## CaTiO3 [I4/mcm], (100) surface
ML-DFT-r2SCAN results
ionization energy: 6.63 eV

## SnTa2O6 [P1]
ML-DFT-r2SCAN results
shear modulus: 62 GPa

## AgMg2Au2Ti2 [R-3m]
ML-DFT-r2SCAN results
plasma frequency: 2.82 eV

## a-ZrO2 covered by CrOs
ML-DFT-r2SCAN results
remark: a learned potential made the glass; this method failed a lab check
effective work function: 4.27 eV

## Mn3AlN2F12 [Fmm2]
ML-r²SCAN+U+rVV10 results
remark: without LO-TO splitting
highest zone-center phonon: 1497 cm⁻¹

## a-Ta2O5-B2O3-Bi2O3 (molar ratio 42:41:17)
ML-r²SCAN+rVV10 results
remark: a learned potential made the glass
formation energy: -2.59 eV/atom

## In0.25Al0.75As0.1875P0.8125/Ge0.40625Si0.59375 heterostructure on Si0.0625Ge0.9375(001)
ML-HSE06 + SOC results
remark: this method failed a lab check
electron barrier from the first layer into the second: -0.24 eV

## TaOI2 [C2/m], point defect N_{O}
ML-r²SCAN+rVV10 with HSE06 band edges results
remark: further charges may be stable
transition level above valence band (0/-1): 0.59 eV

## NiSiTeO6 [P-31c], at 300 K
ML-r²SCAN+U results
isotopically pure lattice thermal conductivity: 16.4 W/(m K)

## Pt [P63/mmc], dilute As impurity
ML-DFT-r2SCAN results
heat of solution from its element: 0.02 eV

## Na3Al2(PO4)3 (110) [Ia-3d], from the bulk band edges
ML-r²SCAN+U results
ionization energy: 7.59 eV

## Ga0.25Al0.75As/In0.0625Al0.875Ga0.0625As0.8125Sb0.1875 heterostructure on GaSb(110)
ML-HSE06 + SOC results
remark: this method failed a lab check
electron barrier from the first layer into the second: 0.25 eV

## a-H44C25Si23O8 (mass density 2.254 g cm⁻³)
ML-r²SCAN+rVV10 results
remark: a learned potential made the glass
formation energy: -0.37 eV/atom

## amorphous S40Te60
ML-r²SCAN with HSE06's shift results
remark: a learned potential made the glass; this method failed a lab check
estimated Tauc gap: 0.61 eV

## Co5Ge3 [I4/mcm]
ML-DFT-r2SCAN results
estimated band gap: 0.00 eV

## Ag3TaO4 [C2/c], temperature: 300
ML-DFT-r2SCAN results
mean lattice thermal conductivity with one isotope of each element at 300 K by the Boltzmann equation in r2SCAN: 1.30 W/(m K)

## Ba2ThTcO6 [Fm-3m]
ML-G0W0 with spin-orbit coupling results
estimated band gap: 2.69 eV

## a-Ge59Si24Sb17
ML-r²SCAN+rVV10 results
remark: a learned potential made the glass
formation energy: 0.19 eV/atom

## Mg3ZrGa2S9 [R3]
ML-r²SCAN+rVV10 results
mean lattice thermal conductivity with one isotope of each element at 300 K by the Boltzmann equation in r2SCAN: 2.46 W/(m K)

## Au2CuVTe4 [P-42m]
ML-DFT-HSE06 results
electronic permittivity: 9.9

## monolayer GaS on HfN(100)
ML-r²SCAN+rVV10 results
unrelaxed work of separation: 1.91 J/m²

## Tl2Ag5O6 [Cmmm]
ML-DFT-r2SCAN results
shear modulus: 14.8 GPa

## BaS(100) [Fm-3m]/PbBrF(001) [P4/nmm] junction
ML-r²SCAN+rVV10 results
remark: this method failed a lab check
work of separation: 0.38 J/m²

## Zn4BeSi2O8(O2) [P-6]
ML-r²SCANh results
estimated band gap: 4.01 eV

## W2P [P4/nmm]
ML-DFT-r2SCAN results
plasma frequency: 4.47 eV

## SbF3 [R-3]
ML-r²SCAN+rVV10 results
hole mass: 2.92 m_e

## amorphous Si85Mg15 oxynitride with 36% N
an ML model of a learned potential results
density: 2.64 g/cm³

## PbZrO3/Ca0.5Pb0.5SnO3 on KTa0.5Sb0.5O3(001)
an ML model of a dielectric-dependent hybrid + SOC results
remark: this method failed a lab check
hole barrier from the first layer into the second: 0.15 eV

## a-ZnO-ZrO2 (molar ratio 53:47)
ML-r²SCAN+rVV10 results
remark: a learned potential made the glass
density: 5.55 g/cm³

## ZrO2 [P21/c], point defect N_{O}
ML-PBE0 results
remark: further charges may be stable
transition level above valence band (+1/0): 2.11 eV

## a-Si0.54La0.4Ba0.06O0.93N0.54
ML-r²SCAN+rVV10 results
remark: a learned potential made the glass
formation energy: -2.62 eV/atom

## Pm-3m ScPt3(110) on I4/mmm NbPd3(001)
ML-r²SCAN+rVV10 results
remark: this method failed a lab check
work of separation: 4.99 J/m²